Machine-learning estimates, not calculations

{"compound": "4H-SiC", "space_group": "P63mc", "system": "N_Si-Be_i complex", "method": "estimated HSE06", "binding energy (positive if they attract) (N_Si(0) + Be_i(0) → N_Si–Be_i(0)) [eV]": 2.34}
{"compound": "hexagonal GaN", "system": "Ca at a site normally held by Ga next to the Sb_Ga substitutional defect", "method": "surrogate HSE06", "fixed-charge binding energy (q = +1) [eV]": 0.93}
{"compound": "alpha-Al2O3", "space_group": "R-3c", "system": "Fe_Al-Zn_Al pair", "method": "ML-estimated HSE06", "binding energy with the Fermi level at mid-gap [eV]": 0.13}
{"compound": "wurtzite AlN", "system": "Li_Al-N_i pair", "method": "estimated HSE06", "neutral binding energy [eV]": 3.68}
{"compound": "monoclinic HfO2", "space_group": "P21/c", "system": "Mn_Hf-Ti_Hf complex", "method": "ML-HSE06", "remark": "shallow levels aren't counted", "+2/+1 level, VBM-referenced [eV]": 0.51}
{"compound": "diamond cubic Si", "space_group": "Fd-3m", "system": "N at an interstitial site immediately neighbouring Cr at an interstitial site", "method": "estimated HSE06", "remark": "shallow levels aren't counted", "energy of the +1/0 transition above the valence band top [eV]": 0.42}
{"compound": "C", "space_group": "Fd-3m", "system": "Bi on C's site next to Mg on C's site", "method": "estimated HSE06", "remark": "shallow levels aren't counted", "E_C − ε(0/-1) [eV]": 2.07}
{"compound": "rutile GeO2", "system": "complex of arsenic at a germanium site and tellurium on the oxygen site", "method": "ML-predicted HSE06", "binding energy (positive if they attract) (Fermi level at the valence band's top) [eV]": -1.11}
{"compound": "hexagonal La2O3", "space_group": "P-3m1", "system": "nearest-neighbour configuration of a single Si atom replacing O and Si occupying one La site", "method": "estimated HSE06", "binding energy (positive if they attract) (Si_La(+1) + Si_O(+4) → Si_La–Si_O(+5)) [eV]": 1.77}
{"compound": "YF3", "space_group": "Pnma", "system": "interstitial As atoms, q = +1, orthorhombic", "method": "ML-HSE06", "activation energy for migration [eV]": 1.02}
{"compound": "cubic BN", "system": "Re at a B site next to a F atom at an interstitial site", "method": "ML-HSE06", "binding energy associated with Re_B(-1) + F_i(-1) → Re_B–F_i(-2) [eV]": 0.49}
{"compound": "HfSiO4", "space_group": "I41/amd", "system": "1NN complex of one Ni atom in an interstitial position with substitutional Ba on the Hf site", "method": "ML-predicted HSE06", "remark": "shallow levels aren't counted", "CBM-referenced depth of ε(+1/0) [eV]": 5.63}